Neural-network predictions for real and hypothetical materials (not calculations)

At the ML-HSE06 on a learned potential's paths level, interstitial Ca (Caᵢ) diffusion in CaO (Fm-3m) (ion charge: 2, path: the easiest) shows an activation barrier for hopping of 0.76 eV. According to ML-r²SCAN on a learned potential's paths, Lu migration by the vacancy mechanism in Lu2Si2O7 (P41212) (charge: 3, path: the easiest) has an activation barrier for hopping of 2.39 eV. At the ML-r²SCAN+rVV10 on a learned potential's paths level, interstitial Ga (Gaᵢ) diffusion in TaNiGa (F-43m) (path: the easiest) shows an activation barrier for hopping of 1.12 eV. At the ML-HSE06 on a learned potential's paths level, Ba vacancy (V_Ba) diffusion in Ba₃Sc₂O₅S (P4/mmm) (ion charge: 2, path: the easiest) shows an activation barrier for hopping of 1.97 eV. According to ML-r²SCAN+U on a learned potential's paths, La vacancy (V_La) diffusion in BaLaPuO₆ (P-31c) (ion charge: 1, path: the easiest) has an activation barrier for hopping of 2.18 eV. At the ML-r²SCAN on a learned potential's paths level, O migration by the vacancy mechanism in Ba3Ga2O5S (P4/mmm) (charge: -2, path: the easiest) shows an activation barrier for hopping of 0.53 eV. According to ML-r²SCAN+rVV10 on a learned potential's paths, interstitial Se (Seᵢ) diffusion in Pm₂Nb₂Se₅ (P1) (path: the easiest) has an activation barrier for hopping of 0.58 eV. According to ML-HSE06 on a learned potential's paths, O migration by the vacancy mechanism in Sn3O4 (Pca21) (charge: 2, path: the easiest) has an activation barrier for hopping of 0.73 eV.